Properties predicted by machine learning for known or invented materials (not first-principles results).

[ML-DFT (r2SCAN)] orthorhombic BaMg3In3 (Pmmn): square root of the mean-square Fermi velocity = 6.08 ×10⁵ m/s
[ML-DFT (r2SCAN)] trigonal Si33Mo16P2Pt2 (P-3m1): square root of the mean-square Fermi velocity = 4.39 ×10⁵ m/s
[ML-DFT (r2SCAN)] orthorhombic Fe4SnBi (Pmma): square root of the mean-square Fermi velocity = 4.48 ×10⁵ m/s
[ML-r²SCAN+rVV10] tetragonal YMnBi2 (P4/nmm): square root of the mean-square Fermi velocity = 6.70 ×10⁵ m/s
[ML-DFT (r2SCAN)] tetragonal Na4Ag (I4_1/a): square root of the mean-square Fermi velocity = 7.59 ×10⁵ m/s
[ML-DFT (r2SCAN)] monoclinic Y2Pt2F3 (C2/m): square root of the mean-square Fermi velocity = 5.84 ×10⁵ m/s
[ML-DFT (r2SCAN)] SbP2Rh6 (Cmcm): square root of the mean-square Fermi velocity = 3.18 ×10⁵ m/s
[ML-DFT (r2SCAN)] tetragonal LaGa6Ag2 (P4/mmm): square root of the mean-square Fermi velocity = 8.8 ×10⁵ m/s
[ML-DFT (r2SCAN)] tetragonal Ca2Pd4SnSb3 (P-4m2): square root of the mean-square Fermi velocity = 6.31 ×10⁵ m/s
[ML-DFT (r2SCAN)] CaLaMoAs2Pt10Rh (P-3m1): square root of the mean-square Fermi velocity = 3.26 ×10⁵ m/s
[ML-DFT (r2SCAN)] rhombohedral LaNiZn2Al4 (R-3m): square root of the mean-square Fermi velocity = 6.81 ×10⁵ m/s
[ML-DFT (r2SCAN)] rhombohedral Y4Zr2Al9ZnPd2 (R-3m): square root of the mean-square Fermi velocity = 3.39 ×10⁵ m/s